Properties predicted by machine learning for real and hypothetical materials:

ML-r2SCAN meta-GGA gives orthorhombic K₃NaP₂O₇ [No. 20] a r2SCAN band gap without spin-orbit coupling of 5.5 eV.